Properties predicted by machine learning

ML-r2SCAN+rVV10 gives amorphous 76.7SiO2-19.7GeO2-3.6B2O3 (mol%) (remark: a learned potential made the glass) a Young's modulus of 59 GPa.

ML-RPBE gives a Mo4La2O15(1-10) slab in P-1 an adsorption energy of H by RPBE of -0.01 eV.

ML-HSE06 + SOC gives the Ga0.6875In0.3125As–In0.125Al0.875As0.875P0.125 heterointerface, strained to GaAs (001) (remark: this method failed a lab check) a hole barrier from the first layer into the second of 0.63 eV.

ML-r2SCAN+rVV10 gives Ni(111) on NiSi(011) (MnP structure) (remark: this method failed a lab check) a work of separation of 3.81 J/m².

ML-HSE06 gives Sn4(C2O4)(AsO4)2 in P21/c an estimated band gap of 3.27 eV.

ML-r2SCAN, quasi-harmonic to first order predicts that Zn5MgO6 in Cm has a mean linear thermal expansion at 300 K by r2SCAN of 4.3 10⁻⁶/K.

ML-r2SCAN+rVV10 gives SnAg4Se4 in I-42m a hole mass of 0.75 m_e.

ML-r2SCAN+rVV10 with HSE06 band edges predicts that the VTe2/ML BiOCl junction (remark: this method failed a lab check) has an electron barrier of 0.18 eV.